Compound  Symmetry  Case  Method  Remark  Ionization energy [eV]
MgAl2Pr4O10 (magnesium aluminum praseodymium oxide)  #58  (010) surface  ML-r2SCAN meta-GGA  4f levels left out  5.1
Tl3SI  Pnma  (001) surface  ML-r2SCAN meta-GGA  -  4.8